ML estimates for materials that may not exist.

[ML-r²SCAN] BaBrF (P4/nmm): mean electron effective mass = 0.5 electron masses
[ML-r²SCAN] Ba3Ga2N4 (C2/c): mean electron effective mass = 0.6 electron masses
[ML-r²SCAN] Pr6Ga11NbO28 (R3): mean electron effective mass = 3 electron masses
[ML-r²SCAN] Ca2BeZn9Te4S8 (P-4): mean electron effective mass = 0.24 electron masses
[ML-r2SCAN+rVV10] RbFeCu3Te2Cl7 (P2_1): mean electron effective mass = 8 electron masses
[ML-r²SCAN] Sr2YCu2AlO7 (Ima2): mean electron effective mass = 1.1 electron masses
[ML-r2SCAN+rVV10] Dy(VO3)3 (Pbcm): mean electron effective mass = 4 electron masses
[ML-r2SCAN+rVV10] Na3Ra2NpO6 (C2/m): mean electron effective mass = 15 electron masses